Estimates from a network trained on simulations for materials that may not exist (not first-principles results)

TiAl(101) in contact with 4H-type SiC(10−10) by ML-r2SCAN+rVV10 (remark: this method failed a lab check) → wetting angle 39 °
Li(110) on Si3N4(10−10) (β-silicon nitride structure) by ML-r2SCAN+rVV10 (remark: this method failed a lab check) → wetting angle 0 °